Estimates, from a fitted model

Columns: ML-estimated band-gap energy [electron volts]; ML-estimated average atomic volume [Å³ per atom]; ML-estimated highest zone-center phonon frequency [cm-1]
Ni3SbS4 is 0.62, 16.41, 367
Tl2Hg3Ge2S8 is 2.37, 25.0, 412
V3.98Sb0.02Ag2O11 is 2.05, 12.21, 953
Cr0.0768Cu1.8432O0.78N0.3 is 1.64, 12.52, 756
In2Ag2Te3Se is 0.98, 31.3, 196
MgCuS2 is 1.49, 19.04, 380
Ag0.92Cu0.08Br is 2.51, 24.6, 126
Zn1.1Ga1.8Ge0.094Pb0.006O4 is 4.40, 10.70, 727
AlBiP2Se6 is 1.38, 25.5, 540
CaZnS2O4 is 4.04, 14.88, 884
Ag3WO4F is 2.93, 14.48, 857
ZnH8Cl2O4 is 6.25, 11.02, 3296
SrMgCaN2 is 2.64, 16.70, 521
RbEr2PS7 is 2.90, 24.1, 563
RuO4 is 3.01, 15.60, 994
InAs0.13Sb0.87 is 0.13, 33.3, 202
C2/m Be2PdBr8 is 1.76, 28.7, 606
P2_1/m KV0.9Ta2.1O8 is 3.07, 14.99, 1041
Ba3Zn4B2Sb2N10 is 2.23, 14.87, 1311
Se3Tb2 is 1.77, 24.7, 212
Ge0.74V0.21S0.12O1.88 is 3.16, 14.17, 1051
Tl0.37Cu1.63ZnSiS4 is 2.61, 19.15, 533
Bi4Ba7Se13 is 1.04, 32.4, 172
Se0.05Te0.95 is 0.36, 33.5, 158